Machine-learning estimates, not calculations

With ML-r²SCAN+rVV10, we obtain for a B2 ThTe(110)/L12-ordered CuAu3(100) stack a work of separation of 2.36 J/m².
With ML-r²SCAN+rVV10, we obtain for a tetragonal InGaP2(112) [zincblende (110)]/tetragonal CuBSe2(101) stack a work of separation of 1.05 J/m².
With ML-r²SCAN+rVV10, we obtain for a cubic LaTe(100)/cubic BaTe(100) stack (remark: this method failed a lab check: work of separation) a work of separation of 0.45 J/m².
With ML-r²SCAN+rVV10, we obtain for Fm-3m Au(100) on P6222 NbGe2(10-11) a work of separation of 2.55 J/m².
Calculations on a body-centered cubic W(110)/cubic antiperovskite K3OI(100) stack with ML-r²SCAN+rVV10 (remark: this method failed a lab check: work of separation) yield a work of separation of 1.59 J/m².
Calculations on Pm-3m CoGa(110) on I-42d SiO2(110) with ML-r²SCAN+rVV10 (remark: this method failed a lab check: work of separation) yield a work of separation of 1.18 J/m².
With ML-r²SCAN+rVV10, we obtain for P-3m1 CaCd2As2(0001) on R-3 CaPtF6(01-12) a work of separation of 0.62 J/m².
Calculations on an Al(111) coating on Ti-terminated Ti2SnC(0001) with ML-r²SCAN+rVV10 (remark: this method has passed no lab check, and failed one on pairs that react) yield a work of separation of 3.69 J/m².
With ML-r²SCAN+rVV10, we obtain for Fm-3m Ir(111) on P63/mcm Nb5N6(10-12) a work of separation of 2.98 J/m².
Calculations on a hexagonal TiB2(0001)/rhombohedral ZnTiO3(0001) stack with ML-r²SCAN+rVV10 (remark: this method failed a lab check: work of separation) yield a work of separation of 3.24 J/m².
With ML-r²SCAN+rVV10, we obtain for a La(001) coating on Zr-terminated SrZrO3(010) (remark: this method failed a lab check: a work of adhesion's change between two substrates) a work of separation of 1.67 J/m².
Calculations on a rhombohedral KSmS2(10-14)/tetragonal PbTiO3(210) stack with ML-r²SCAN+rVV10 yield a work of separation of 1.28 J/m².
With ML-r²SCAN+rVV10, we obtain for I4/mmm WSi2(101) on Fm-3m Co2FeAl(100) a work of separation of 4.44 J/m².
With ML-r²SCAN+rVV10, we obtain for a Ca(111) coating on YTaO4(−111) (remark: this method failed a lab check: a work of adhesion's change between two substrates) a work of separation of 1.11 J/m².
Calculations on an orthorhombic Sb2S3(100)/α-SrTa2O6(100) stack with ML-r²SCAN+rVV10 yield a work of separation of 0.57 J/m².
With ML-r²SCAN+rVV10, we obtain for a Cu3Au(111) coating on Sr-terminated SrSnO3(010) (remark: this method failed a lab check: a work of adhesion's change between two substrates) a work of separation of 0.91 J/m².